# Properties predicted by machine learning for possibly hypothetical materials (not simulated directly)

a-(SiO2)0.67(ZrO2)0.2(SrO)0.13
functional: ML-r2SCAN+rVV10
remark: a learned potential made the glass
formation energy relative to the pure elements: -3.2 eV/atom

orthorhombic MnTlBr3 (Pnma, no. 62)
functional: ML-HSE06
predicted bandgap: 3.9 eV

rhombohedral Pt30InSc38Hf7 (R3m, no. 160)
functional: ML-r2SCAN
bulk elastic modulus: 126 GPa

monoclinic Ga16O31 (C2/m, no. 12)
functional: ML-r2SCAN
modulus of elasticity in shear: 69 GPa